These notes report only estimates from a machine-learned model of what the named methods would give, not calculations or measurements. Some random noise has been added.

Question: For the a-TaYO4/Si(001) heterointerface hosting a single titanium interstitial (remark: an idealized interface; a learned potential made the glass), what is the interfacial segregation energy in surrogate r2SCAN meta-GGA? Answer: 0.23 eV.
This section concerns the platinum interstitial in the interfacial region of NiSi/Ge(110) (remark: an idealized interface), whose segregation energy (energy change on moving the dopant from inside the semiconductor to its most stable interface site) in surrogate r2SCAN meta-GGA is -1.89 eV.
The surrogate r2SCAN meta-GGA number for the interfacial dopant segregation energy of an interface between Na and Si(001) containing the gold interstitial (remark: an idealized interface) is -2.86 eV.
As for carbon on the Si sublattice at the interface between Ta2Co and Si(001) (remark: an idealized interface), the dopant segregation energy with surrogate r2SCAN meta-GGA comes out at -0.3 eV.
Applied to one aluminum atom in an interstitial position where Zr5Ge3 (Mn5Si3 type) meets Ge(110) (remark: an idealized interface), surrogate r2SCAN meta-GGA gives the solute segregation energy (energy with the dopant at its preferred interface site less that with it in the semiconductor) as about -2.7 eV.
We consider the TiSb/Si(001) heterointerface hosting the copper interstitial (remark: an idealized interface), for which the surrogate r2SCAN meta-GGA segregation energy per atom (most stable interface position minus a position inside the semiconductor) is -1.10 eV.
For an extra oxygen atom between lattice sites at the boundary between Si(001) and a film of ZrRh3 (remark: an idealized interface), we find the surrogate r2SCAN meta-GGA interface segregation energy (referenced to the dopant inside the semiconductor, negative if the best interface site attracts it) to be -0.3 eV.
Question: For the beryllium-on-Si substitution placed at the Pt3Si (cementite type)-on-SiGe(001) interface (remark: an idealized interface), what is the bulk-to-interface transfer energy (dopant energy at the best interface site minus that in the semiconductor) in surrogate r2SCAN meta-GGA? Answer: -1.41 eV.
Result for an extra silver atom between lattice sites at the SiGe(110) face beneath a layer of PdSi (remark: an idealized interface), surrogate r2SCAN meta-GGA level, segregation energy (best interface site versus semiconductor bulk, negative values favour pile-up): -2.0 eV.
The segregation energy (best interface site versus semiconductor bulk, negative values favour pile-up) for YSb on Ge(001) with selenium substituting for Ge at the interface (remark: an idealized interface), according to surrogate r2SCAN meta-GGA, is -3.3 eV.
Surrogate r2SCAN meta-GGA | the Zn_Si substitutional defect at the interface of Tm (hcp) on SiGe(110) (remark: an idealized interface) | interface segregation energy | -1.38 eV
If surrogate r2SCAN meta-GGA is used for a substitutional beryllium atom at the interface between TiAl and Si(001) (remark: an idealized interface), the resulting segregation energy per dopant atom is -2.0 eV.
For an extra oxygen atom between lattice sites at the interface of Pt on Si(111) (remark: an idealized interface), surrogate r2SCAN meta-GGA gives the segregation energy (negative when the best interface site is more stable than a site inside the semiconductor) as about -0.9 eV.
Surrogate r2SCAN meta-GGA segregation energy (negative when the best interface site is more stable than a site inside the semiconductor) for a single sulfur atom replacing Ge at the interface of Ge(001) with an overlayer of TiAl3 (remark: an idealized interface): -2.1 eV.
The surrogate r2SCAN meta-GGA number for the interface segregation energy (lowest-energy interface site minus semiconductor bulk site) of the Mg_Si substitutional defect at the interface between YNi (relaxed from COD 2106095) and Si(001) (remark: an idealized interface) is -2.2 eV.
Applied to the copper interstitial at the SiGe(001) face beneath a layer of MoB (relaxed from COD 9008953) (remark: an idealized interface), surrogate r2SCAN meta-GGA gives the best-site segregation energy (interface minus semiconductor interior) as -0.92 eV.
